monoclinic SnF₂ in C2/c by ML-r²SCAN+rVV10 shifted to the HSE06 gap => estimated absorption onset relative to the band gap 0.298 eV
tetragonal Fe₅PtB₂ in I4/mcm by ML-r2SCAN => spin polarization at E_F -50 %